Machine-learning estimates, not calculations

When P4/mmm CuAu(001) on I4/mcm CoSn2(110) is calculated with estimated r²SCAN+rVV10, the work of separation (WoS) is 2.71 J m-2. When a Td-TaIrTe4(001)/hexagonal WC(10-11) stack is calculated with estimated r²SCAN+rVV10, the work of separation (WoS) is 1.35 J m-2. We ran estimated r²SCAN+rVV10 on a delafossite PtCoO2(0001)/face-centered cubic Rh(110) stack and found that its work of separation (WoS) is 5.31 J m-2. When Fm-3m Ir(110) on Pm-3m ZrRh3(100) is calculated with estimated r²SCAN+rVV10, the work of separation (WoS) is 5.27 J m-2. When Pnma PtSi(101) on P63/mmc PtSn(10-10) is calculated with estimated r²SCAN+rVV10, the work of separation (WoS) is 1.84 J m-2. We ran estimated r²SCAN+rVV10 on a hexagonal Nb2AlC(0001)/orthorhombic Nb3B4(001) stack and found that its work of separation (WoS) is 4.55 J m-2. When a FeB-type TiB(101)/tetragonal CoPt(101) stack is calculated with estimated r²SCAN+rVV10, the work of separation (WoS) is 4.64 J m-2. When an orthorhombic Pd2B(010)/cubic SiC2N4(100) stack is calculated with estimated r²SCAN+rVV10 (remark: this method failed a lab check: work of separation), the work of separation (WoS) is 1.04 J m-2. We ran estimated r²SCAN+rVV10 on Pmmn TaNi3(010) on R-3m BaSiF6(10-10) (remark: this method failed a lab check: work of separation) and found that its work of separation (WoS) is 0.51 J m-2. We ran estimated r²SCAN+rVV10 on Pnnm CaCl2(100) on Pnnm RuSb2(010) and found that its work of separation (WoS) is 0.23 J m-2. We ran estimated r²SCAN+rVV10 on Pb(001) on Sn-ended SrSnO3(010) (orthorhombic perovskite structure) (remark: this method failed a lab check: a work of adhesion's change between two substrates) and found that its interfacial cleavage energy is 0.91 J m-2. When a monoclinic Pt6Si5(001)/hexagonal Ho(0001) stack is calculated with estimated r²SCAN+rVV10, the work of separation (WoS) is 4.26 J m-2.